Formula & Symmetry & Theory & Result \\
\hline
Y$_{3}$RhAg & No. 87 & ML-r²SCAN & reflectance (λ = 633 nm) 52.7 % \\
Sr$_{6}$PtAg$_{5}$ & No. 65 & ML-r²SCAN & unscreened Drude ħω_p 4.88 eV \\
ScV$_{2}$Sn$_{20}$ & No. 227 & ML-r²SCAN & bulk modulus divided by modulus of rigidity 2.02 \\
Bi$_{6}$PoTe$_{5}$ & No. 12 & ML-r2SCAN+rVV10 & heat of formation with spin-orbit effects included -0.13 eV atom⁻¹ \\
Ni$_{3}$Cd$_{3}$(BO$_{3}$)$_{4}$ & No. 176 & ML-r²SCAN & estimated SOC-corrected minimum direct gap 2.50 eV \\
CsGeN$_{2}$ & No. 123 & ML-HSE & estimated band gap including spin-orbit coupling 1.95 eV \\
Ag3Co3(PO4)4 & C2/c & ML-r2SCAN+U shifted to the HSE06 gap & estimated offset of the absorption onset above the band gap 0.035 eV \\
CaSiIrPd$_{2}$Rh$_{6}$ & No. 1 & ML-r²SCAN & volume-specific absorption cross-section σ$_{abs}$/V of a small sphere in H₂O (700–1350 nm) 2.82 μm²/μm³ \\